{"formula": "Rb2MgSnTe4", "sg": "I-42m, tetragonal", "xc": "ML-HSE06", "estimated band-gap energy [eV]": 1.72}